ML estimates for known or invented materials:

With ML-r2SCAN, we obtain for double perovskite IrLa$_2$LiO$_6$ an energy of formation of -2.56 eV per atom.

Calculations on GeMoO$_{21}$Ta$_2$Ti$_8$ [P$\bar{1}$, triclinic] with ML-r2SCAN+U yield an estimated band gap of 0.78 eV.